{"formula": "tetragonal Si3P4", "sg": "I-42m, tetragonal", "xc": "ML-DFT (r2SCAN)", "low-frequency dielectric constant": 12.9}
{"formula": "monoclinic Ba2ZnO2Cl2", "sg": "C2/m, monoclinic", "xc": "ML-HSEsol", "low-frequency dielectric constant": 11.1}
{"formula": "CuCd2InSe4", "sg": "I-4", "xc": "ML-HSEsol", "low-frequency dielectric constant": 10.7}
{"formula": "HfZr2RuO8", "sg": "P21/c", "xc": "ML-DFT (r2SCAN)", "low-frequency dielectric constant": 27.1}
{"formula": "CaLa2O4", "sg": "Pnma", "xc": "ML-DFT (r2SCAN)", "low-frequency dielectric constant": 30.6}
{"formula": "BaCN2", "sg": "R-3m", "xc": "ML-r2SCANh", "low-frequency dielectric constant": 8.7}
{"formula": "monoclinic ScAlIn4As6", "sg": "Cm, monoclinic", "xc": "ML-r2SCAN and r2SCAN+rVV10", "low-frequency dielectric constant": 13.3}
{"formula": "monoclinic Sr2CdO2Br2", "sg": "C2/m, monoclinic", "xc": "ML-HSEsol", "low-frequency dielectric constant": 10.5}
{"formula": "orthorhombic Ni2Ga2O5", "sg": "I212121, orthorhombic", "xc": "ML-r2SCAN+U and HSE06", "low-frequency dielectric constant": 9.4}
{"formula": "monoclinic NbV2O6", "sg": "P21, monoclinic", "xc": "ML-DFT (r2SCAN)", "low-frequency dielectric constant": 40.8}
{"formula": "monoclinic CoNbO4", "sg": "C2/m, monoclinic", "xc": "ML-r2SCAN+U", "low-frequency dielectric constant": 12.4}
{"formula": "monoclinic Mg2Sc2AlVO9", "sg": "Cm, monoclinic", "xc": "ML-r2SCAN+U", "low-frequency dielectric constant": 20.1}